Machine-learning estimates, not calculations

| Crystal | Theory | Remark | Work of separation [J/m²] |
|---|---|---|---|
| P6/mmm TaB2(10-12) on Fm-3m Pt(111) | surrogate r2SCAN+rVV10 | - | 4.72 |
| F-43m ScAuSn(100) on P4/nmm BaHCl(001) | surrogate r2SCAN+rVV10 | - | 0.69 |
| LuS (100) [Fm-3m] grown on TiO2 (100) [P42/mnm] | surrogate r2SCAN+rVV10 | this method failed a lab check: work of separation | 1.61 |
| Pnma NiSi(001) on Cmcm NiB(010) | surrogate r2SCAN+rVV10 | - | 3.06 |
| Re (0001) bonded to ZrSi (111) (FeB type) | surrogate r2SCAN+rVV10 | this method has passed no lab check, and failed one on pairs that react | 3.82 |
| Ti (0001) [P63/mmc] grown on TaB (001) [Cmcm] | surrogate r2SCAN+rVV10 | - | 5.39 |
| Pb (001) bonded to Si2N2O (010) (sinoite type) | surrogate r2SCAN+rVV10 | this method failed its lab check | 0.8 |
| Pnma Nb2C(100) on P4/nmm LaCuOSe(101) | surrogate r2SCAN+rVV10 | this method failed a lab check: work of separation | 2.04 |
| Ta (111) [Im-3m] grown on Ir3Si (101) [I4/mcm] | surrogate r2SCAN+rVV10 | - | 5.53 |
| I4/mcm Ta2Ni(110) on Fm-3m Ni(100) | surrogate r2SCAN+rVV10 | - | 5.5 |
| Pmmn Cu3Sn(100) on Im-3m V(110) | surrogate r2SCAN+rVV10 | - | 4.02 |
| MgTe (10-10) [P63mc] grown on LiBr (100) [Fm-3m] | surrogate r2SCAN+rVV10 | - | 0.36 |
| Rb2TeCl6 (100) [Fm-3m] grown on KF (100) [Fm-3m] | surrogate r2SCAN+rVV10 | - | 0.16 |
| Be (0001) bonded to TaN-terminated Ta2N (10−11) (ε-Fe2N type) | surrogate r2SCAN+rVV10 | this method has passed no lab check, and failed one on pairs that react | 2.66 |
| CuAlSe2 (110) [I-42d] grown on RbSmO2 (10-14) [R-3m] | surrogate r2SCAN+rVV10 | - | 0.9 |
| Ti (0001) bonded to GaN (10−10) (wurtzite type) | surrogate r2SCAN+rVV10 | this method failed its lab check | 3.37 |
| Sr (001) bonded to Li2O (111) (antifluorite type) | surrogate r2SCAN+rVV10 | this method failed a lab check: a work of adhesion's change between two substrates | 0.27 |
| Cu (111) [Fm-3m] grown on Nb5Se4 (110) [I4/m] | surrogate r2SCAN+rVV10 | - | 1.71 |
| W(110) on HfN(001) (rock salt structure) | surrogate r2SCAN+rVV10 | this method has passed no lab check, and failed one on pairs that react | 3.83 |
| Ta2N (10-10) [P-31m] grown on Sr3SiO (010) [Pnma] | surrogate r2SCAN+rVV10 | this method failed a lab check: work of separation | 2 |
| Pm-3m MgPd(110) on P63/mmc Nb4AlC3(0001) | surrogate r2SCAN+rVV10 | - | 3.27 |
| FeCo (110) [Pm-3m] grown on CuAlSe2 (110) [I-42d] | surrogate r2SCAN+rVV10 | this method failed a lab check: work of separation | 1.66 |
| Ta3B2 (100) [P4/mbm] grown on AgLaOS (001) [P4/nmm] | surrogate r2SCAN+rVV10 | this method failed a lab check: work of separation | 3.21 |
| TaB2 (10-12) [P6/mmm] grown on ZrS (001) [P4/nmm] | surrogate r2SCAN+rVV10 | - | 2.04 |